Surrogate-model predictions

zinc-blende BN(100) with a vacancy-ordered double perovskite Cs₂ZrCl₆(110) overlayer | ML-r²SCAN+rVV10 | work of separation: 0.3 J/m²
Au(111)/ZrO₂(101) (tetragonal zirconia type) | ML-r²SCAN+rVV10 (remark: this method failed a lab check: a work of adhesion's change between two substrates) | work of separation: 0.7 J/m²
rhombohedral PdCoO₂(011̄5) with a cubic LaSb(100) overlayer | ML-r²SCAN+rVV10 | work of separation: 2.1 J/m²
I4/mmm Gd2BiO2(001) on F-43m GaAs(110) | ML-r²SCAN+rVV10 (remark: this method failed a lab check: work of separation) | work of separation: 1.8 J/m²
orthorhombic TlF(100) with an orthorhombic Sr₂Si(001) overlayer | ML-r²SCAN+rVV10 | work of separation: 0.5 J/m²
cubic ScSe(100) with a cubic MgAu(111) overlayer | ML-r²SCAN+rVV10 | work of separation: 1.2 J/m²
tetragonal MgF₂(101) with a tetragonal PbTiO₃(100) overlayer | ML-r²SCAN+rVV10 | work of separation: 0.9 J/m²
orthorhombic PtGe(001) with a rhombohedral Y₂C(0001) overlayer | ML-r²SCAN+rVV10 | work of separation: 2.9 J/m²